Q: What does ML-r2SCAN+rVV10 give for melt-quenched amorphous Ta₂₂.₈Al₈O₆₉.₁ (remark: a learned potential made the glass)?
A: The ρ is 6.7 g/cm^3.

Q: What does ML-r2SCAN+rVV10 give for melt-quenched amorphous Si₃₅.₄Ba₄.₄O₃₀.₁N₃₀.₁ (remark: a learned potential made the glass)?
A: The ρ is 3.1 g/cm^3.

Task: estimate the ML-r2SCAN+rVV10 result for melt-quenched amorphous P₂₂.₄Hf₁₀.₅O₄₆.₉N₂₀.₁ (remark: a learned potential made the glass).
Answer: ρ 4.7 g/cm^3

Task: estimate the ML-r²SCAN result for a-WHfZn (atomic ratio W:Hf:Zn = 60:29:11) (remark: a learned potential made the glass).
Answer: ρ 15.8 g/cm^3

Task: estimate the ML-r2SCAN+rVV10 result for melt-quenched amorphous Ti₁₂.₁Zr₁₀Lu₇.₈Al₅.₇O₆₄.₄ (remark: a learned potential made the glass).
Answer: ρ 5.6 g/cm^3

Q: What does ML-r2SCAN+rVV10 give for melt-quenched amorphous AsSbTeSe (atomic ratio As:Sb:Te:Se = 6:20:64:10) (remark: a learned potential made the glass)?
A: The ρ is 5.7 g/cm^3.

Task: estimate the ML-r2SCAN+rVV10 result for melt-quenched amorphous Sn₂₃In₅.₆W₄.₃O₆₇.₂ (remark: a learned potential made the glass).
Answer: ρ 6.7 g/cm^3

Q: What does ML-r²SCAN give for amorphous Co52Zr23P25 (remark: a learned potential made the glass)?
A: The ρ is 7.3 g/cm^3.

Task: estimate the ML-r2SCAN+rVV10 result for amorphous Ge53Ga24Si23 oxide (remark: a learned potential made the glass).
Answer: ρ 3.6 g/cm^3

Task: estimate the ML-r2SCAN+rVV10 result for amorphous Al63Mg37 oxynitride with 77% N (remark: a learned potential made the glass).
Answer: ρ 2.9 g/cm^3

Task: estimate the ML-r2SCAN+rVV10 result for melt-quenched amorphous PSeS (atomic ratio P:Se:S = 49:39:12) (remark: a learned potential made the glass).
Answer: ρ 3.3 g/cm^3

Q: What does ML-r²SCAN give for a-FePdTa (atomic ratio Fe:Pd:Ta = 83:12:5) (remark: a learned potential made the glass)?
A: The ρ is 8.8 g/cm^3.